Approximate values from a learned model for possibly hypothetical materials:

triclinic Sr$_2$SnS$_4$ (P$\bar{1}$) by ML-HSE => estimated bandgap 2.98 eV
Hf5Tl6Sn4O21 (C2/m) by ML-HSE => estimated bandgap 2.79 eV
IrSi2Se6 (Ibam) by ML-G0W0 with spin-orbit coupling => estimated bandgap 1.20 eV
orthorhombic In$_4$As$_3$PO$_{16}$ (Fmm2) by ML-G0W0 with spin-orbit coupling => estimated bandgap 4.28 eV
VRh3Ga2 (P4/mmm) by ML-HSE => estimated bandgap 0.00 eV
orthorhombic CdZn$_2$S$_3$ (Cmc2$_1$) by ML-HSE => estimated bandgap 2.92 eV
monoclinic PaLa$_5$C$_5$ (Cm) by ML-HSE => estimated bandgap 0.00 eV
Cu2MgAl3PS5 (P-4) by ML-HSE => estimated bandgap 2.84 eV